Approximate values from a learned model for real and hypothetical materials:

ML-r²SCAN predicts that Ca2Ni6Fe (R-3m) has a highest plasma frequency of 3.24 eV.
ML-r²SCAN predicts that Sr2CaTi (Pnma) has a highest plasma frequency of 1.41 eV.
ML-r²SCAN gives Rh5ZnMg4 (P4/mmm) a highest plasma frequency of 7.01 eV.
ML-r²SCAN+rVV10 predicts that Sr4TiZn2Rh3Au7 (Cmmm) has a highest plasma frequency of 3.38 eV.
ML-r²SCAN gives HfSc2TaSi2 (R-3m) a highest plasma frequency of 3.32 eV.
ML-r²SCAN gives Sc4IrS2 (Cmcm) a highest plasma frequency of 3.23 eV.
ML-r²SCAN gives Mg3Pt4Ga4 (Immm) a highest plasma frequency of 5.53 eV.
ML-r²SCAN predicts that Sc5Ga2Ge2 (Cmce) has a highest plasma frequency of 2.43 eV.
ML-r²SCAN gives Y3InSi3Ag2PdRh2 (P-1) a highest plasma frequency of 3.51 eV.
ML-r²SCAN gives Ca2RhIn8 (P4/mmm) a highest plasma frequency of 5.14 eV.
ML-r²SCAN+U gives MnSbO2 (C2/m) a highest plasma frequency of 7.06 eV.
ML-r²SCAN gives ZrNi2AuN (P4/mmm) a highest plasma frequency of 3.76 eV.